# Values estimated by a neural network for possibly hypothetical materials

We ran ML-GW (G₀W₀@r2SCAN) on hexagonal TaNaO2 (P-6m2) and found that its predicted band gap is 2.23 eV.
We ran ML-HSE06 hybrid DFT on orthorhombic HfZn2F8 (C222) and found that its predicted band gap is 7.42 eV.
We ran ML-HSE06 hybrid DFT on trigonal Bi2Mg4Ca9Te7Se3 (P-3m1) and found that its predicted band gap is 1.60 eV.
We ran ML-DD-r2SCANH with spin-orbit coupling on tetragonal GaPO4 (gallium phosphate) (I41/amd) and found that its predicted band gap is 7.77 eV.
We ran ML-HSE06 hybrid DFT on trigonal MgSr2RaSi2O8 (P-3m1) and found that its predicted band gap is 6.59 eV.
When triclinic Ta7IrYK7O24 (P1) is calculated with ML-HSE06 hybrid DFT, the predicted band gap is 2.25 eV.
When tetragonal CeUK2O6 (P-42m) is calculated with ML-HSE06 hybrid DFT, the predicted band gap is 3.75 eV.
When LaZrTa3O11 (P6322) is calculated with ML-HSE06 hybrid DFT, the predicted band gap is 5.37 eV.
When trigonal In2Mg2Te5 (P-3m1) is calculated with ML-HSE06 hybrid DFT, the predicted band gap is 1.07 eV.
When cubic MnNiSe (F-43m) is calculated with ML-HSE06 hybrid DFT, the predicted band gap is 0.35 eV.
We ran ML-HSE06 with spin-orbit coupling on monoclinic Zn11La14CaBa7Se40 (P21/c) and found that its predicted band gap is 2.14 eV.
When trigonal Pd2EuKF8 (P-3) is calculated with ML-HSE06 hybrid DFT, the predicted band gap is 1.95 eV.
We ran ML-HSE06 hybrid DFT on HfMoC2 (P63/mmc) and found that its predicted band gap is 0.00 eV.
We ran ML-DD-RSH-CAM with spin-orbit coupling on Tl3Ga9Rh2O21 (Cmme) and found that its predicted band gap is 2.77 eV.
When Ag3AlF8 (P1) is calculated with ML-HSE06 hybrid DFT, the predicted band gap is 1.07 eV.
We ran ML-HSE06 hybrid DFT on ScSiO3 (R-3) and found that its predicted band gap is 4.22 eV.
We ran ML-HSE06 hybrid DFT on Na4LaTaSeO5 (Pm) and found that its predicted band gap is 3.76 eV.
We ran ML-HSE06 hybrid DFT on monoclinic AuTlRbF6 (Cm) and found that its predicted band gap is 2.58 eV.
When triclinic Zr7Sc3C9 (P1) is calculated with ML-HSE06 hybrid DFT, the predicted band gap is 0.00 eV.
We ran ML-HSE06 hybrid DFT on trigonal Cu6I5Cl (P3m1) and found that its predicted band gap is 2.54 eV.
We ran ML-HSE06 hybrid DFT on orthorhombic GaNaCs2Sb2 (Ibam) and found that its predicted band gap is 1.25 eV.
We ran ML-HSE06 hybrid DFT on triclinic Sr2B5O9(OH)·H2O (P1) and found that its predicted band gap is 7.12 eV.
We ran ML-HSE06 hybrid DFT on monoclinic Bi2LaNa3Se6 (C2/m) and found that its predicted band gap is 2.54 eV.
We ran ML-HSE06 hybrid DFT on orthorhombic Ti2Ag2Se2S11 (Pnma) and found that its predicted band gap is 1.40 eV.
We ran ML-HSE06 hybrid DFT on tetragonal InHf2ScC (P4/mmm) and found that its predicted band gap is 0.00 eV.
When monoclinic PaLuSr2O6 (P21/c) is calculated with ML-DD-r2SCANH with spin-orbit coupling, the predicted band gap is 6.51 eV.
We ran ML-HSE06 with spin-orbit coupling on orthorhombic Pd5Sc3Y2Ba5Se15 (Pnma) and found that its predicted band gap is 0.03 eV.
When trigonal AlYSeO6 (P-31c) is calculated with ML-HSE06 hybrid DFT, the predicted band gap is 5.17 eV.
When monoclinic CsFe4HC13O13 (Cc) is calculated with ML-HSE06 hybrid DFT, the predicted band gap is 3.04 eV.
When TbS3 (I4/mcm) is calculated with ML-HSE06 hybrid DFT (remark: 4f levels left out), the predicted band gap is 1.48 eV.
We ran ML-HSE06 hybrid DFT on tetragonal ordered SrHf0.125Zr0.875O3 (I4/mmm) and found that its predicted band gap is 5.07 eV.
When monoclinic CoMgH3ClO3 (C2/m) is calculated with ML-HSE06 hybrid DFT, the predicted band gap is 4.73 eV.